ML-r2SCAN meta-GGA gives niobium carbide/zinc oxide (0001) a specific interface energy γ_i of -1.58 J m-2.
ML-HSE06 hybrid DFT gives Lu8Zr7N6 (R3m) a predicted VBM–CBM gap of 0.00 eV.
ML-RPBE predicts that cubic Ca4Mn (110) (Im-3m) has a nitrogen adsorption energy calculated with the RPBE functional of -1.49 eV.
ML-HSE06 hybrid DFT gives hexagonal Co3ScC3 (P63/mmc) a ΔH_f of -0.08 eV per atom.
ML-HSE06 hybrid DFT predicts that interstitial H in TiO2 (P21/c) (remark: further charges may be stable) has a charge-state transition level (+/0) referenced to the VBM of 3.34 eV.
ML-r2SCAN meta-GGA predicts that cubic TiPd3C4 (Pm-3m) has a ΔH_f of 0.22 eV per atom.
ML-r²SCAN+rVV10 predicts that Re(0001) on Sc2O3(110) (bixbyite structure) (remark: this method failed a lab check) has a work of separation of 1.52 J m-2.
an ML model of a dielectric-dependent hybrid+SOC predicts that Ag0.5K0.5TaO3/potassium niobate on La0.5Y0.5Al0.5Sc0.5O3(001) (remark: this method failed a lab check) has a valence band discontinuity ΔE_v (positive if higher in K0.5Ag0.5TaO3) of 0.27 eV.
ML-r²SCAN+rVV10 predicts that amorphous Si25.2B13O45.8N16.1 (remark: a learned potential made the glass) has a density of 2.25 g/cm³.
ML-r2SCAN meta-GGA predicts that Hf9GaGe4 (I4/mcm) has a K_0 of 137 GPa.
ML-r²SCAN+rVV10 with HSE06 band edges predicts that the titanium aluminide (001)/rhombohedral molybdenum diselenide (0001) interface, lattice match 2 (remark: this method failed a lab check) has an n-type Schottky barrier height of 0.59 eV.
ML-r2SCAN meta-GGA gives monoclinic Hf2MgO5 (Cc) a predicted VBM–CBM gap of 5.32 eV.
ML-r²SCAN with HSE06 band edges gives VSi2 on GaAs(110) (remark: this method failed a lab check) an n-type Schottky barrier height of 0.60 eV.
ML-r²SCAN+rVV10 predicts that triiron aluminide (100) on cubic zinc sulfide (110) (remark: this method failed a lab check) has a work of separation of 1.71 J m-2.
ML-r2SCAN meta-GGA gives monoclinic Zn3SiGe2N6 (C2/m) (remark: without LO-TO splitting) an ω_max(Γ) of 779 1/cm.
ML-HSE06 hybrid DFT predicts that Rb2Hg3F8 (P-42m) has a predicted VBM–CBM gap of 3.37 eV.